Approximate values: calculated results with some random noise added.

Property: metastable E_CBM - E(+2/+3); system: a C–C defect pair (C_O–C_O) in monoclinic hafnium dioxide (remark: a level of C_O–C_O may be missing); approximate HSE06 value: 4.5 eV.
At the approximate HSE06 level, the metastable E_CBM - E(-2/-1) for a W–N defect pair (W_Hf–N_O) in ordered Hf0.5Zr0.5O2 (Pc, ordered arrangement of the alloy atoms) (remark: a level of N_O–W_Hf may be missing) is about 0.6 eV.
Approximate HSE06 | a N–F defect pair (N_O–F_O) in IGZO (P2/m, ordered arrangement of the alloy atoms) | metastable E_CBM - E(+2/+3) | about 2.16 eV
Property: metastable E_CBM - E(-1/0); system: an Y–Sc defect pair (Y_Zr–Sc_Hf) in ordered Hf0.5Zr0.5O2 (Pc, ordered arrangement of the alloy atoms); approximate HSE06 value: 4.57 eV.
The approximate HSE06 prediction for the metastable E_CBM - E(+4/+5) of a Si–C defect pair (Si_Hf–C_O) in hafnium dioxide (Pca21) is 4.85 eV.
The approximate HSE06 value of the metastable E_CBM - E(+7/+8) for a N–N defect pair (N_O–N_O) in hexagonal lanthanum(III) oxide (remark: the host may rearrange around N_O–N_O(+8); N_O–N_O(+8) may not be converged; a level of N_O–N_O may be missing) is 4.10 eV.
Approximate HSE06 metastable E_CBM - E(-2/-1) for F on O's site next to interstitial F in α-quartz SiO2 (P3221): about 1.9 eV.
Next is Zn on Ga's site next to a vacancy of As in zinc-blende GaAs (F-43m), where approximate HSE06 puts the metastable E_CBM - E(0/+1) at 0.97 eV.
The metastable E_CBM - E(0/+1) that approximate HSE06 assigns to Sr on Hf's site next to Ta on Hf's site in HfO2 (Pca21) (remark: the host may rearrange around Sr_Hf–Ta_Hf(+1)) is about 4.59 eV.
For reference, the approximate HSE06 metastable E_CBM - E(+1/+2) for a Cl–Al defect pair (Cl_Se–Al_Zn) in zinc(II) selenide is 0.2 eV.
Entry for Sn on Ga's site next to interstitial O in β-Ga2O3 (C2/m): approximate HSE06 metastable E_CBM - E(-1/0) = about 1.73 eV.
Q: What is the approximate HSE06 metastable E_CBM - E(+1/+2) for a Hf–Ge defect pair (Hf_Al–Ge_Al) in alpha-aluminium oxide (R-3c)? A: about 3.00 eV.
What does approximate HSE06 give for the metastable E_CBM - E(0/+1) of a vacancy–O defect pair (v_N–O_N) in β-silicon nitride? 4.03 eV.
The metastable E_CBM - E(0/+1) that approximate HSE06 assigns to a N–Al defect pair (N_O–Al_Ga) in IGZO (P2/m, ordered arrangement of the alloy atoms) is 1.83 eV.
Property: metastable E_CBM - E(-3/-2); system: an Y–Mg defect pair (Y_Hf–Mg_Hf) in ordered Hf0.5Zr0.5O2 (Pc, ordered arrangement of the alloy atoms) (remark: Mg_Hf–Y_Hf(-3) can rearrange into a lower defect; Mg_Hf–Y_Hf can rearrange into a lower defect); approximate HSE06 value: about 3.56 eV.
The approximate HSE06 value of the metastable E_CBM - E(0/+1) for Li on Mg's site next to N on O's site in MgO (Fm-3m) is 5.3 eV.
For an O–Ga defect pair (O_N–Ga_Al) in aluminum nitride, the approximate HSE06 metastable E_CBM - E(-1/0) is 1.1 eV.
